## Ca3Mg3Sn13Sb6Rh22 [Cm]
ML-r2SCAN results
estimated fundamental gap including spin–orbit effects: 0.0 eV